These calculated values have been blurred a little, so none is exact

Calculations on the Al-on-Ga substitution and the Al-on-Ga substitution on neighbouring sites in β-Ga2O3 with approximate HSE06 yield a neutral binding energy of -0.14 eV.